To the reader: each result here is what a machine-learned model estimates the named functional would give, not a calculation or measurement. Some random noise has been added.

In the case of a single Zr atom replacing W and an adsorbed W atom side by side in monolayer WS2 (remark: all defects neutral), the binding energy from ML-predicted HSE06 is 1.5 eV.
Estimated association energy (energy released on pairing, with all species neutral) for interstitial Co and one Cu atom in place of a host Zn atom side by side in ZnSe (F-43m) (ML-predicted HSE06): 2.37 eV.
ML-predicted HSE06 pair binding strength (energy by which the neutral pair lies below its separate neutral constituents) for interstitial H adjacent to substitutional Si in germanium: about 0.6 eV.
The segregation energy (best interface site versus semiconductor bulk, negative values favour pile-up) that ML-predicted r2SCAN assigns to Bi substituting for Si at the junction of Gd5Si3 and Si(111) (remark: an idealized interface) is -2.48 eV.
